At the ML-r2SCAN meta-GGA level, the (110) surface of Ti2ON2 (Pnma) shows a VBM depth below vacuum of 6.0 eV.